Estimates from a network trained on simulations (not first-principles results).

Q: What does an ML model of the study of adsorption in HSE06+D4 (starting from r2SCAN's structures) give for the (100) surface plane of ordered Hf0.8Ti0.2N (C2/m)?
A: The H adsorption energy (HSE06+D4) is -0.77 eV.